Estimated by a model fitted to DFT

crystal  symmetry  system  method  remark  result
alpha-quartz SiO2  P3221  Na on Si's site next to Sn on Si's site  estimated HSE06  shallow levels aren't counted  (-/2-) thermodynamic transition level above the valence band edge 3.73 eV
HfZrO4 (hafnium zirconate)  Pc  complex of a hafnium vacancy and a substitutional lithium impurity at the zirconium site (V_Hf–Li_Zr), ordered alloy  ML-HSE06  shallow levels aren't counted  (2-/3-) thermodynamic transition level above the valence band edge 1.95 eV
beta-trisilicon tetranitride  P6_3/m  complex of a substitutional scandium impurity at the silicon site and a substitutional calcium impurity at the silicon site (Sc_Si–Ca_Si)  estimated HSE06  shallow levels aren't counted  (+/0) thermodynamic transition level above the valence band edge 0.28 eV
monoclinic zirconium(IV) oxide  P2_1/c  complex of a substitutional tungsten impurity at the zirconium site and a substitutional niobium impurity at the zirconium site (W_Zr–Nb_Zr)  estimated HSE06  shallow levels aren't counted  (0/-) thermodynamic transition level above the valence band edge 4.42 eV